PbTe2 (Cmc2_1), Pb monovacancy (V(Pb)), at the allowed chemical potentials that minimize its formation energy by ML-r2SCAN with HSE06 band edges (remark: further charges may be stable) → energy of defect formation with the Fermi level at the gap centre 0.10 eV